# Values estimated by a neural network for materials that may not exist (not calculations)

ML-HSE06 + SOC gives Si0.53125Ge0.46875/Si0.59375Ge0.3125Sn0.09375 on Ge(001) (remark: this method failed a lab check) a valence-band edge of Si$_{0.53125}$Ge$_{0.46875}$ above that of Si$_{0.59375}$Ge$_{0.3125}$Sn$_{0.09375}$ of 0.00 eV.